Machine-learning estimates, not calculations

R-3m BaGeF6(11-20) on I-42d SiO2(101) / ML-estimated r2SCAN+rVV10 / W$_{sep}$ 0.99 J m-2
FeNi$_3$(111) covered by HfB$_{12}$(111) / ML-estimated r2SCAN+rVV10 / W$_{sep}$ 5.74 J m-2
TaP(001) covered by cubic TaN(100) / ML-estimated r2SCAN+rVV10 / W$_{sep}$ 3.4 J m-2
F-43m ZnSe(100) on Fm-3m NaBr(100) / ML-estimated r2SCAN+rVV10 / W$_{sep}$ 0.43 J m-2
SrPd$_2$(100) covered by LaRu$_2$(100) / ML-estimated r2SCAN+rVV10 / W$_{sep}$ 3.17 J m-2
NaAlF$_4$(010) covered by ScS(100) / ML-estimated r2SCAN+rVV10 (remark: this method failed a lab check: work of separation) / W$_{sep}$ 0.26 J m-2
AuSn$_4$(010) covered by V$_3$B$_2$(100) / ML-estimated r2SCAN+rVV10 / W$_{sep}$ 2.94 J m-2
Ce(001)/Ti-terminated Ti$_5$Si$_3$(0001) interface / ML-estimated r2SCAN+rVV10 (remark: this method has passed no lab check, and failed one on pairs that react) / W$_{sep}$ 2.71 J m-2
BiInO$_3$(010) covered by LiZnP(110) / ML-estimated r2SCAN+rVV10 / W$_{sep}$ 1.3 J m-2
P63/mmc Tl(10-10) on I41/a SrZnF4(001) / ML-estimated r2SCAN+rVV10 (remark: this method failed a lab check: work of separation) / W$_{sep}$ 0.33 J m-2
P63/mcm Mn5Ge3(10-10) on P63/mcm Nb5N6(10-10) / ML-estimated r2SCAN+rVV10 / W$_{sep}$ 2.73 J m-2
R-3m Ca2AsI(0001) on Pnma BaSi2O5(100) / ML-estimated r2SCAN+rVV10 / W$_{sep}$ 0.31 J m-2
FeNi$_3$(111) covered by LuPd(111) / ML-estimated r2SCAN+rVV10 / W$_{sep}$ 3.33 J m-2
Cmcm CaTi2O4(001) on P42/mnm ZnSb2O6(100) / ML-estimated r2SCAN+rVV10 (remark: this method failed a lab check: work of separation) / W$_{sep}$ 3.16 J m-2
YNi$_2$(110) covered by Ir(110) / ML-estimated r2SCAN+rVV10 / W$_{sep}$ 4.99 J m-2
Fm-3m MgS(100) on Pnma Sr3GeO(010) / ML-estimated r2SCAN+rVV10 / W$_{sep}$ 0.91 J m-2
Fm-3m Ir2P(100) on Fm-3m Li2S(110) / ML-estimated r2SCAN+rVV10 (remark: this method failed a lab check: work of separation) / W$_{sep}$ 1.67 J m-2
Li$_2$Te(111) covered by TiGe$_2$(111) / ML-estimated r2SCAN+rVV10 (remark: this method failed a lab check: work of separation) / W$_{sep}$ 0.44 J m-2
NbAs(001) covered by Mo$_2$N(001) / ML-estimated r2SCAN+rVV10 / W$_{sep}$ 4.06 J m-2
P6/mmm BaAg5(0001) on P-3m1 Ti2O(0001) / ML-estimated r2SCAN+rVV10 / W$_{sep}$ 3.09 J m-2
Na$_3$OCl(100) covered by MgB$_4$(101) / ML-estimated r2SCAN+rVV10 / W$_{sep}$ 2.04 J m-2
P63/mmc La(0001) on F-43m ZnS(111)A / ML-estimated r2SCAN+rVV10 (remark: this method failed a lab check: work of separation) / W$_{sep}$ 1.67 J m-2
Hf$_2$N$_2$S(01$\bar{1}$1) covered by TbZn(100) / ML-estimated r2SCAN+rVV10 (remark: this method failed a lab check: work of separation) / W$_{sep}$ 2.27 J m-2
Ba$_2$OTe(001) covered by CdBr$_2$(0001) [4H polytype] / ML-estimated r2SCAN+rVV10 / W$_{sep}$ 0.28 J m-2